Surrogate-model predictions for real and hypothetical materials (not calculations):

Calculations on Sr2SnS4O (space group #161) with ML-r²SCAN+rVV10 and r²SCAN yield a maximum energy harvesting figure of merit of 1.04 GPa.
Calculations on CaAu2Al5 (space group #71) with ML-DFT-r2SCAN yield an unscreened Drude plasma energy of 5.13 eV.
With ML-DFT-r2SCAN, we obtain for Ba2NaNbFeRuO9 (space group #216) a largest site-resolved magnetic moment of 3.78 Bohr magnetons.
Calculations on K2TlNpO6 (space group #15) with ML-DFT-r2SCAN yield a net magnetic moment μ of 0.000 μ_B/atom.
With ML-DFT-r2SCAN, we obtain for AlNb6Mn2 (space group #42) a largest local spin moment inside an integration sphere of 3.11 Bohr magnetons.
With ML-DFT-r2SCAN, we obtain for C7H6ClBr5Zn (space group #14) a r2SCAN-calculated gap in the absence of spin-orbit effects of 3.97 eV.
Calculations on vanadium at the tellurium position in SrTe3 (space group #113) with ML-DFT-HSE06 (remark: further charges may be stable) yield a (0/-1) charge transition level below the CBM of 0.64 eV.
With ML-DFT-r2SCAN, we obtain for Ca3GaC (space group #221) an elastic modulus c12 of 22 GPa.